# Approximate values from a learned model for real and hypothetical materials (not calculations)

ML-r2SCAN+rVV10 run on ScCsCl3(21-30) (P63/mmc) finished: work function = 2.44 eV
ML-DFT-r2SCAN run on ZrH2 (I4/mmm), (001) surface finished: work function = 3.84 eV
ML-DFT-r2SCAN run on AgFeY2C(101) (P4/mmm) finished: work function = 3.15 eV
ML-DFT-r2SCAN run on Pd2TiSc(331) (Fm-3m) finished: work function = 3.62 eV